Properties predicted by machine learning for possibly hypothetical materials.

Calculations on MgInLaS₄ (space group I4̄) (300 K) with ML-r2SCAN yield a lattice thermal conductivity of 1.5 W/(m K).